Estimates, from a fitted model

compound | ML-estimated band gap [eV]
Ge0.98Si0.02O2 | 4.87
Ag4Tl3FeSe8 | 0.67
Bi6WO12 | 2.82
BiSeO | 0.78
As0.7P0.3I3 | 2.12
Li2In2SiO6 | 4.64
K2EuGeSe4 | 2.10
GdBi3B4O12 | 3.57
MgAl2Te2Se2 (space group R-3m) | 2.70
Na0.22K0.78Ag2PS4 | 2.91
In4GaSbO9 | 3.41
Bi2Te1.08Se1.92 | 0.24
Zn1.1Co1.9O4 | 2.01
LaZnO3 | 3.47
LaV2NdO8 | 3.42
Al3As4O14 | 5.85
TiHo2CdO6 (space group #14) | 3.51
DyInS3 | 1.85
LiEu3AlCr3O14 | 1.71
C9.95O0.05N3Cl5 | 2.35
KSiTlO3 | 3.87
Zr2SnS6 | 1.75
Li4.61Mn0.39IrO6 | 0.79
CdSi0.08Ag2Ge0.92S4 | 2.32
Te4ZnSiAg2 | 1.60
ZnCu2CaSe4 (space group #152) | 1.29
K3Sr3Sb7Se2S16 | 1.81
Cs0.96Rb0.04NiCl3 | 3.49
Cu2.09Zn1.007Mn0.053Ge0.95Se4 | 1.41
BaTm1.98Ho0.02Te4 | 1.43
K3Y0.92Sc0.08Si2O7 (space group #194) | 5.90
MgSnS3 | 2.31